These calculated values have been blurred a little, so none is exact

| crystal | space group | system | functional | remark | result |
|---|---|---|---|---|---|
| rhombohedral LaAlO₃ | - | hydrogen hopping between interstitial positions, singly negative | approximate r2SCAN meta-GGA | - | E_mig within the (0 0 1) plane 0.81 eV |
| o-HfO₂ | Pca2₁ | hafnium-site yttrium complexed with hafnium-site strontium | approximate HSE06 hybrid DFT | - | (0/-) level relative to the valence band maximum 0.4 eV |
| hexagonal La₂O₃ | - | lanthanum-site yttrium complexed with lanthanum-site hafnium | approximate HSE06 hybrid DFT | - | pair binding energy (positive means attraction) for (Hf_La-Y_La)⁺ formed from Hf_La⁺ + Y_La⁰ 0.23 eV |
| beta-Si3N4 | P63/m | Hf on Si's site next to Mg on Si's site | approximate HSE06 hybrid DFT | the host may rearrange around Hf_Si–Mg_Si(+1) | (+/0) level relative to the valence band maximum 0.09 eV |
| InGaZnO4 | P2/m | Sb migration by the interstitial mechanism, ordered crystalline, charge +3 | approximate HSE06 hybrid DFT | In r2SCAN a form with the displaced host atom further from the guest, or the host further rearranged, lies up to 0.3 eV below the lowest compact form | migration barrier Em in the [0 1 0] direction 1.39 eV |
| hexagonal GaN | - | gallium-site cadmium complexed with gallium-site calcium | approximate HSE06 hybrid DFT | - | pair binding energy (positive means attraction) for Fermi level at the conduction band minimum -0.48 eV |
| β-Ga₂O₃ | - | gallium-site tin complexed with gallium-site lithium | approximate HSE06 hybrid DFT | - | (0/-) level relative to the valence band maximum 1.02 eV |
| ordered Hf₀.₅Zr₀.₅O₂ | Pc | zirconium-site yttrium complexed with zirconium-site yttrium, an ordered alloy | approximate HSE06 hybrid DFT | - | pair binding energy (positive means attraction) for (Y_Zr-Y_Zr)²⁻ formed from Y_Zr⁻ + Y_Zr⁻ 0.01 eV |
| C54 TiSi₂ | - | Vac_Ti-mediated Ag_Ti diffusion | approximate r2SCAN meta-GGA | - | migration barrier Em in the [0 1 1] direction 3.74 eV |
| bixbyite In₂O₃ | - | cobalt hopping between interstitial positions, triply positive | approximate HSE06 hybrid DFT | At the highest saddle the closed shell isn't the lowest electronic state; If the spin changes on the way, to 2 unpaired electrons, the barrier in r2SCAN in the smaller cell could be as low as 1.27 eV; If the spin changes on the way, to 4 unpaired electrons, the barrier in r2SCAN could be as low as 1.04 eV; If the spin changes on the way, to 4 unpaired electrons, the barrier in HSE06 could be as low as 0.83 eV | 3D migration barrier 1.41 eV |
| monoclinic ZrO2 | P21/c | C on O's site next to Ti on Zr's site | approximate HSE06 hybrid DFT | some electrons of C_O–Ti_Zr(-3) may be the host's own | (2-/3-) level's depth below the conduction band minimum 0.49 eV |
| zinc-blende GaP | - | vacant gallium site complexed with gallium-site zinc | approximate HSE06 hybrid DFT | the host may rearrange around Zn_Ga–v_Ga(-2); Zn_Ga–v_Ga can rearrange into a lower defect | (2-/3-) level relative to the valence band maximum 0.9 eV |
| 4H-SiC | - | carbon-site nitrogen complexed with carbon-site chlorine | approximate HSE06 hybrid DFT | - | pair binding energy (positive means attraction) for (Cl_C-N_C)³⁺ formed from Cl_C²⁺ + N_C⁺ -0.71 eV |
| α-quartz SiO₂ | P3₂21 | oxygen-site carbon complexed with oxygen-site carbon | approximate HSE06 hybrid DFT | the host may rearrange around C_O–C_O(+2) | pair binding energy (positive means attraction) for (C_O-C_O)²⁺ formed from C_O⁰ + C_O²⁺ 4.83 eV |
| h-BN | P6₃/mmc | boron-site silicon complexed with a nitrogen antisite on the boron site | approximate HSE06 hybrid DFT | the host may rearrange around N_B–Si_B(-1) | pair binding energy (positive means attraction) for (N_B-Si_B)⁻ formed from N_B⁰ + Si_B⁻ 0.9 eV |
| zinc-blende GaSb | - | vacant antimony site complexed with antimony-site tellurium | approximate HSE06 hybrid DFT | Te_Sb–v_Sb(0) can rearrange into a lower defect; the host may rearrange around Te_Sb–v_Sb(0); Te_Sb–v_Sb can rearrange into a lower defect; v_Sb can rearrange into a lower defect | pair binding energy (positive means attraction) for Fermi level in the middle of the gap 0.3 eV |
| CdTe | F-43m | Na migration by the interstitial mechanism, zinc-blende, charge +1 | approximate HSE06 hybrid DFT | - | 3D migration barrier 1.14 eV |
| wurtzite AlN | P63mc | B on Al's site next to Sc on Al's site | approximate HSE06 hybrid DFT | - | pair binding energy (positive means attraction) for (B_Al-Sc_Al)⁻ formed from B_Al⁰ + Sc_Al⁰ + e⁻ 0.28 eV |
| rock-salt MgO | - | Vac_Mg-mediated Al_Mg diffusion, singly negative | approximate r2SCAN meta-GGA | - | 3D migration barrier 2.17 eV |
| cubic Sc₂O₃ | Ia-3 | oxygen divacancy | approximate HSE06 hybrid DFT | - | (+/0) level relative to the valence band maximum 4.22 eV |
| rutile TiO₂ | - | hafnium hopping between interstitial positions, net charge +4 | approximate r2SCAN meta-GGA | In r2SCAN a form with the displaced host atom further from the guest, or the host further rearranged, lies up to 0.6 eV below the lowest compact form | migration barrier Em in the [0 0 1] direction 1.6 eV |
| zinc-blende GaAs | - | arsenic-site oxygen complexed with gallium-site magnesium | approximate HSE06 hybrid DFT | - | pair binding energy (positive means attraction) for (Mg_Ga-O_As)⁰ formed from Mg_Ga⁻ + O_As⁺ 1.27 eV |
| alpha-Al₂O₃ | - | aluminum-site yttrium complexed with aluminum-site titanium | approximate HSE06 hybrid DFT | - | (-/2-) level relative to the valence band maximum 7.92 eV |
| cubic diamond (C) | - | substitutional sulfur dopant complexed with a substitutional germanium dopant | approximate HSE06 hybrid DFT | - | pair binding energy (positive means attraction) for (Ge_C-S_C)⁺ formed from Ge_C⁰ + S_C⁺ -0.38 eV |